Predictions of a model fitted to DFT for possibly hypothetical materials.

Rb3Y(AsO4)2 (P-3m1) by ML-r²SCANh => predicted E<sub>gap</sub> 5.71 eV
Zn<sub>2</sub>Ga<sub>8</sub>Al (No. 25) by ML-r²SCAN => predicted E<sub>gap</sub> 0.00 eV
FrBAuF<sub>8</sub> (No. 12) by ML-r²SCAN => predicted E<sub>gap</sub> 1.35 eV
GaRhPaO6 (P42nm) by ML-r²SCAN => predicted E<sub>gap</sub> 0.22 eV
IrNiZn<sub>11</sub> (No. 166) by ML-r²SCAN => predicted E<sub>gap</sub> 0.00 eV
V<sub>7</sub>Ni<sub>6</sub> (No. 166) by ML-r²SCAN => predicted E<sub>gap</sub> 0.00 eV
Sc<sub>2</sub>Ge<sub>2</sub>O<sub>7</sub> (No. 14) by ML-r²SCAN+rVV10 => predicted E<sub>gap</sub> 4.74 eV
YMoNbO (No. 129) by ML-r²SCAN => predicted E<sub>gap</sub> 0.00 eV